A fitted model's guesses for possibly hypothetical materials (not first-principles results).

Formula, Symmetry, Case, Theory, Remark, Result
orthorhombic Zn₂Co₅Ir₁₃, Pbcn, -, ML-r²SCAN, -, magnetization 0.036 T
V5Cr3, Cmmm, -, ML-r²SCAN, -, g(E_F) 1.07 per eV per atom
Y4Pd2Au, R-3m, -, ML-r²SCAN, -, g(E_F) 0.685 per eV per atom
triclinic ZnIn₂Se₂S₂, P1, "Se-site N, at the defect's most favorable μ limit", ML-r2SCAN+rVV10 with HSE06 band edges, further charges may be stable, "formation energy (charge -1, Fermi level at VBM) 4.27 eV"
orthorhombic Ga₂Cl₄, Pbca, -, ML-r2SCAN+rVV10 shifted to the HSE06 gap, -, direct absorption coefficient at 589 nm 0.0 per μm
tetragonal YMn₂P₂, I4/mmm, -, ML-r²SCAN, -, cohesive energy with SOC 4.47 eV/atom
monoclinic HfTi₂O₆, P2₁/m, -, ML-r²SCAN, -, frequency of the most intense IR-active phonon 384 cm^-1
rhombohedral PaOSF, R3m, -, ML-r2SCAN+rVV10 shifted to the HSE06 gap, -, ordinary refractive index at 589 nm 3.06